{"compound": "Sr₂ThCuGe₄", "space_group": "P2₁/m", "method": "ML-r2SCAN meta-GGA", "G [GPa]": 40.8}
{"compound": "Ru₂Br₃Cl₃", "space_group": "Pm", "method": "ML-r²SCAN+rVV10", "G [GPa]": 12.6}
{"compound": "LaPt3Sn", "space_group": "P4mm", "method": "ML-r2SCAN meta-GGA", "G [GPa]": 37.7}
{"compound": "InNaSe₂", "space_group": "I4̄2d", "method": "ML-r²SCAN+rVV10", "G [GPa]": 7.5}
{"compound": "FeBeGe", "space_group": "Pmmm", "method": "ML-r2SCAN meta-GGA", "G [GPa]": 90}
{"compound": "SrNbGe₃", "space_group": "P6₃/mmc", "method": "ML-r2SCAN meta-GGA", "G [GPa]": 58}
{"compound": "Cs₂NiMnS₄", "space_group": "Fddd", "method": "ML-r²SCAN+rVV10", "G [GPa]": 10.4}
{"compound": "Ir₅MgTe₄", "space_group": "I4/m", "method": "ML-r²SCAN+rVV10", "G [GPa]": 49.0}
{"compound": "Ba2W2N5", "space_group": "C2/m", "method": "ML-r2SCAN meta-GGA", "G [GPa]": 46.8}
{"compound": "Y₄HfNbNi₄", "space_group": "I4/m", "method": "ML-r2SCAN meta-GGA", "G [GPa]": 30.3}
{"compound": "NbNi₂As₃", "space_group": "P3̄m1", "method": "ML-r²SCAN+rVV10", "G [GPa]": 69}
{"compound": "Zr₃Ti₂VZn₃N₆", "space_group": "Pnma", "method": "ML-r2SCAN meta-GGA", "G [GPa]": 115}
{"compound": "ErNiSn", "space_group": "Pnma", "method": "ML-r2SCAN meta-GGA", "G [GPa]": 48.3}
{"compound": "BaAc₉Y₆Sc₉Bi₂Se₂₃", "space_group": "R3", "method": "ML-r2SCAN meta-GGA", "G [GPa]": 35.0}
{"compound": "Ba3LaZn8", "space_group": "P3m1", "method": "ML-r2SCAN meta-GGA", "G [GPa]": 15.5}
{"compound": "Sn₄AlSe₂", "space_group": "R3̄m", "method": "ML-r2SCAN meta-GGA", "G [GPa]": 15.3}